Estimates for ideal, clean interfaces

Ti3Al (10-10) (P6_3/mmc) on Ru2B3 (10-12) (P6_3/mmc) by ML-predicted r2SCAN+rVV10 → work of separation per unit area 6.27 J/m^2
MgSe2 (110) (Pa-3) on CdZnTe2 (112) (P-4m2) [zincblende (110)] by ML-predicted r2SCAN+rVV10 → work of separation per unit area 0.79 J/m^2
C2/m Nb6C5(110) on I4/mmm OsAl2(001) by ML-predicted r2SCAN+rVV10 (remark: this method failed a lab check: work of separation) → work of separation per unit area 3.04 J/m^2
LaCu2 (0001) (P6/mmm) on GeAsSe (001) (Pnna) by ML-predicted r2SCAN+rVV10 (remark: this method failed a lab check: work of separation) → work of separation per unit area 1.93 J/m^2
P3121 Te(10-10) on F-43m InAs(100) by ML-predicted r2SCAN+rVV10 → work of separation per unit area 0.73 J/m^2
CaO (100) (Fm-3m) on Pr2O2S (0001) (P-3m1) by ML-predicted r2SCAN+rVV10 → work of separation per unit area 0.84 J/m^2
Zr5Te4 (110) (I4/m) on SrCN2 (01-12) (R-3m) by ML-predicted r2SCAN+rVV10 (remark: this method failed a lab check: work of separation) → work of separation per unit area 0.78 J/m^2
I4/mmm NbPd3(112) on R-3 ZnSnF6(01-12) by ML-predicted r2SCAN+rVV10 (remark: this method failed a lab check: work of separation) → work of separation per unit area 1.04 J/m^2
film of Ti (0001) on InTaO4 (010) by ML-predicted r2SCAN+rVV10 (remark: this method failed a lab check: a work of adhesion's change between two substrates) → interface separation energy 3.83 J/m^2
Pm-3m FeCo(110) on Cmcm YGe3(021) by ML-predicted r2SCAN+rVV10 → work of separation per unit area 3 J/m^2
PbZrO3 (001) (Pbam) on CaNb2O4 (100) (Pbcm) by ML-predicted r2SCAN+rVV10 → work of separation per unit area 1.37 J/m^2
ScSe (100) (Fm-3m) on Ca (111) (Fm-3m) by ML-predicted r2SCAN+rVV10 → work of separation per unit area 0.99 J/m^2
K3Bi (10-10) (P6_3/mmc) on AgInSe2 (103) (I-42d) by ML-predicted r2SCAN+rVV10 → work of separation per unit area 0.79 J/m^2
film of Co (0001) on Ti-terminated Ti2AlN (0001) by ML-predicted r2SCAN+rVV10 (remark: this method has passed no lab check, and failed one on pairs that react) → interface separation energy 5.26 J/m^2
Fm-3m BaF2(110) on Pm-3m LaAlO3(110) by ML-predicted r2SCAN+rVV10 → work of separation per unit area 0.88 J/m^2
TaB (010) (Cmcm) on W (100) (Im-3m) by ML-predicted r2SCAN+rVV10 → work of separation per unit area 8.7 J/m^2